# A fitted model's guesses for known or invented materials

At the ML-r2SCAN level, Ge and Mo on each other's sites in Ge2MoO7 (P21) (charge: 0) shows an energy required to interchange two atoms on nearby lattice sites of 1.45 eV.
At the ML-r2SCAN level, the Co_Rh + Rh_Co antisite pair in Co7Rh (Fm-3m) (charge: 0) shows an energy required to interchange two atoms on nearby lattice sites of -0.13 eV.
According to ML-r2SCAN+U, Ni and Y on each other's sites in BaYNi2O5 (P4/mmm) (charge: 0) has an energy required to interchange two atoms on nearby lattice sites of 3.13 eV.
At the ML-r2SCAN level, In and Ti on each other's sites in InTi4N3 (P63/mmc) (charge: 0) shows an energy required to interchange two atoms on nearby lattice sites of 4.23 eV.
According to ML-r2SCAN+rVV10, Sc/Sm site exchange in tetragonal SmScSb$_2$ (I-42d, No. 122) (charge: 0) has an energy required to interchange two atoms on nearby lattice sites of 0.50 eV.
At the ML-r2SCAN level, the Pt_La + La_Pt antisite pair in LaSc3Sn2Pt4 (P4) (charge: 0) shows an energy required to interchange two atoms on nearby lattice sites of 3.96 eV.
At the ML-r2SCAN level, the C_H + H_C antisite pair in C5H5BBrNO2 (P21/c) (charge: 0) shows an energy required to interchange two atoms on nearby lattice sites of 1.30 eV.
According to ML-r2SCAN, the Fe_Ge + Ge_Fe antisite pair in Fe6Ge5 (C2/m) (charge: 0) has an energy required to interchange two atoms on nearby lattice sites of 0.99 eV.
According to ML-r2SCAN, Sc and Co on each other's sites in Sc4Co3 (R-3m) (charge: 0) has an energy required to interchange two atoms on nearby lattice sites of 2.19 eV.
At the ML-r2SCAN+rVV10 level, the Zn_S + S_Zn antisite pair in ZnS (P63mc) (charge: 0) shows an energy required to interchange two atoms on nearby lattice sites of 7.74 eV.
According to ML-r2SCAN, the Sn_Al + Al_Sn antisite pair in Al3Sn (Pm-3n) (charge: 0) has an energy required to interchange two atoms on nearby lattice sites of 0.32 eV.
According to ML-r2SCAN, the Ga_Nb + Nb_Ga antisite pair in TiAl3-type NbGa3 (charge: 0) has an energy required to interchange two atoms on nearby lattice sites of 3.60 eV.